cubic BAs (110) covered by rhombohedral RbSmSe2 (10-11); ML-r2SCAN+rVV10 with HSE06 band edges (remark: 4f levels left out); hole barrier from the film into the substrate: -0.70 eV
Ho2Si2O7 (Pnma); ML-r2SCAN+rVV10; incompressibility: 140 GPa
Hf8Mg7NiSe21S3 (P6322), Se migration by the interstitial mechanism, path: the easiest; ML-r2SCAN on a learned potential's paths; Em: 0.55 eV
orthorhombic Si2N2O (100) covered by rhombohedral Sb2Te2Se (0001); ML-r2SCAN+rVV10 (remark: this method failed a lab check); work of separation W_sep: 0.79 J m⁻²
amorphous Sb8Te92; an ML model of a learned potential; ρ_mass: 6.00 g/cc
Cu (110)/1L ZrNCl junction; ML-r2SCAN+rVV10 with HSE06 band edges (remark: this method failed a lab check); n-type Schottky barrier height: 0.05 eV
ZnO (000-1)–VRh3 interface; ML-r2SCAN with HSE06 band edges (remark: this method failed a lab check); n-type Schottky barrier height: 0.12 eV
VTe2/1L MoTe2 junction; ML-r2SCAN+rVV10; work of separation without relaxation: 0.31 J m⁻²